Machine-learning estimates, not calculations

ML-r2SCAN+rVV10 run on L21 Co2FeAl(110) with an orthorhombic CrB(010) overlayer finished: work of separation = 4.78 J/m²